However they are worded, all statements below give machine-learned estimates of the named method's results, not calculations or measurements. Some random noise has been added.

For a system consisting of Cr at an interstitial site and a single Hf interstitial on neighbouring sites in orthorhombic Si2N2O (remark: all defects neutral), the ML-estimated HSE06 defect-defect binding energy is 2.8 eV.
For the Sc interstitial attached to a vacant site bordered by one B in substitutional positions in Si (remark: all defects neutral), the stepwise interstitial binding energy at the ML-estimated HSE06 level of theory is 4.27 eV.
Note on the Ni interstitial at the interface of Ge(001) with an overlayer of ZrSi2 (C49) (remark: an idealized interface): energy of segregation (dopant at the optimal interface site minus dopant in the semiconductor) with ML-estimated r2SCAN is -2.0 eV.
ML-estimated HSE06 puts the binding energy (separated minus paired, all defects neutral) for an extra Co atom between lattice sites and an extra B atom between lattice sites on neighbouring sites in 3C-SiC at 1.9 eV.
Property: neutral-state binding energy; system: the Cl-on-N substitution immediately neighbouring O substituting for N in GaN; ML-estimated HSE06 value: 1.1 eV.
According to ML-estimated r2SCAN+rVV10, the interfacial work of separation for the NiAl(110)/Y-ended aluminium diboride-type YB2(11-21) interface with an amount of C equivalent to 1/2 ML (remark: this method has passed no lab check, and failed one on pairs that react) equals 1.4 J/m².
For an interstitial Cu atom where amorphous Ta0.9Nb0.1O2.5 meets Si(001) (remark: an idealized interface; a learned potential made the glass), we find the ML-estimated r2SCAN interfacial segregation energy to be -0.34 eV.
When Pt at an interstitial site at an interface site in the Pb/Si(001) stack (remark: an idealized interface) is treated with ML-estimated r2SCAN, the energy of segregation (dopant at the optimal interface site minus dopant in the semiconductor) is -2.03 eV.
The ML-estimated r2SCAN prediction for the relaxed work of adhesion of RuO2(100) (rutile structure) covered first with 0.44 ML of C and then with Ni(001) (remark: not checked against measurements) is 1.3 J/m².
For a vacancy on the O sublattice paired with H at a site normally held by O at nearest-neighbour distance in CeO2 (Fm-3m), we find the ML-estimated HSE06 pair dissociation energy (energy needed to split the neutral pair into isolated neutral defects) to be 1.6 eV.
We consider one Hf atom in an interstitial position at the junction of Hf3Ge2 and Si(001) (remark: an idealized interface), for which the ML-estimated r2SCAN bulk-to-interface transfer energy (dopant energy at the best interface site minus that in the semiconductor) is about -2.71 eV.
Applied to the Fe-on-Si substitution next to interstitial B in SiGe, ordered as zinc blende (the real alloy is random) (remark: all defects neutral), ML-estimated HSE06 gives the pairwise binding energy as about 3.3 eV.
The entry for La substituting for Si and substitutional F on the Si site on neighbouring sites in silicon records the ML-estimated HSE06 neutral-pair binding energy as 4.10 eV.
Here the pair binding strength (energy by which the neutral pair lies below its separate neutral constituents) for the 1NN complex of the Pt_i defect with Br occupying one Ge site in germanium is given by ML-estimated HSE06 as 2.1 eV.
Here the binding energy (cost of moving the two defects far apart, all species neutral) for a single Br atom replacing Ge and substitutional Cd on the Ge site side by side in SiGe is given by ML-estimated HSE06 as about 1.5 eV.
The interface segregation energy (referenced to the dopant inside the semiconductor, negative if the best interface site attracts it) that ML-estimated r2SCAN assigns to Mo3P (relaxed from COD 4333614) on Si(111) with a single Te atom replacing Si at the interface (remark: an idealized interface) is -1.56 eV.
Q: What is the ML-estimated HSE06 association energy (energy released on pairing, with all species neutral) for Au at an interstitial site paired with a single Co atom replacing Ga at nearest-neighbour distance in GaN? A: 2.5 eV.
The defect-defect binding energy for a complex of Sb substituting for Ge and the Ga_Ge substitutional defect at nearest-neighbour separation in Ge (remark: all defects neutral), according to ML-estimated HSE06, is 1.44 eV.
